Crystal & Functional & Remark & Result \\
\hline
(In2O3)0.653(HfO2)0.182(SrO)0.165 glass & ML-r2SCAN+rVV10 & a learned potential made the glass & Young's modulus 104 GPa \\
Ge35As40Se25 glass & ML-r2SCAN meta-GGA & a learned potential made the glass & static dielectric constant 17.9 \\